Formula & Symmetry & System & Functional & Remark & Result \\
\hline
MgMnO$_3$ & R-3 & at 300 K & ML-r2SCAN+U & - & cutoff frequency for 50% of the phonon heat transport 112 1/cm \\
Si$_2$Te$_2$As$_3$P$_3$H$_2$ & P-3 & - & ML-r2SCAN & - & hole DOS mass m$_{dh}$ 1.00 m_0 \\
NiCu$_2$Mg$_3$ & Cmmm & - & ML-r2SCAN & - & square root of the mean-square Fermi velocity 8.5 ×10⁵ m/s \\
AuGe$_2$Se$_4$ & R-3m & - & ML-r2SCAN+rVV10 & - & square root of the mean-square Fermi velocity 4.93 ×10⁵ m/s \\
Ca$_3$O$_2$(VO$_4$) & Cmc2$_1$ & - & ML-r2SCAN & - & predicted band-gap deformation potential dE_g/d ln V 0.95 eV \\
cubic ZrMo$_2$(110) on hexagonal KSnAs(10-10) & - & - & ML-r2SCAN+rVV10 with HSE06 band edges & this method failed a lab check & Schottky barrier to the valence band 0.14 eV \\
CuTe & P3m1 & - & ML-r2SCAN+rVV10 & - & density of states at the Fermi level 0.570 per eV per atom \\
CaAg$_6$I$_{12}$ & P1 & - & ML-r2SCAN & - & Poisson's ratio (μ) 0.347 \\
FeTi$_2$Ag$_5$ & I4/mmm & - & ML-r2SCAN & - & elastic constant C$_{44}$ 60.6 GPa \\
Sr$_3$In$_2$Sb$_2$As$_2$Pd$_2$ & P-3m1 & - & ML-r2SCAN & - & R at λ = 633 nm 43.5 % \\
Re$_2$CuAl & P4/mmm & - & ML-r2SCAN & - & net magnetization 0.028 T \\
La8BaBi3Te4 & R-3m & - & ML-r2SCAN+rVV10 & - & ε$_2$ at 5 eV excluding the intraband (Drude) term 8.8 \\